Surrogate-model predictions

compound & case & method & binding energy of the neutral pair [eV] \\
\hline
wurtzite AlN & nearest-neighbour configuration of substitutional Ta on the Al site and P occupying one Al site & ML-predicted HSE06 & 1.51 \\